Properties predicted by machine learning for real and hypothetical materials (not simulated directly):

With ML-DFT-r2SCAN, we obtain for Al2Ga2Ge (aluminum gallium germanide) [P4/mbm, tetragonal] a cohesive energy with spin-orbit coupling of 3.11 eV/atom.
With ML-DFT-r2SCAN, we obtain for V2Pd4H3Al [P-4m2, tetragonal] a wavelength (dip in reflectance) of 534 nm.
Calculations on Ba5P3 (barium phosphide) [P63/mcm, hexagonal] with ML-DFT-r2SCAN yield an interband ε2 (1.25 eV) of 2.33.
With ML-DFT-r2SCAN, we obtain for potassium zinc fluoride (KZnF3) [Pnma, orthorhombic] a Debye temperature of the mean phonon frequency of 417 K.